interface of AlP with In0.1875Ga0.8125As0.3125P0.6875 on Ge(110) by ML-HSE06+SOC (remark: this method failed a lab check) => ΔEc (In0.1875Ga0.8125As0.3125P0.6875 relative to AlP) 0.31 eV
Bi32Mg15O64Zn (space group C2/m) by ML-r2SCAN+rVV10 => predicted bandgap energy 2.24 eV
interface of β-Al0.25In0.5Ga1.25O3 with β-AlGaO3 on β-Ga2O3(001) by an ML model of a dielectric-dependent hybrid+SOC (remark: this method failed a lab check) => ΔEc (β-AlGaO3 relative to β-Al0.25In0.5Ga1.25O3) 1.09 eV
Lu gate on a-ZrO2 by ML-r²SCAN (remark: a learned potential made the glass) => ideal work of separation with unrelaxed surfaces 5.23 J/m^2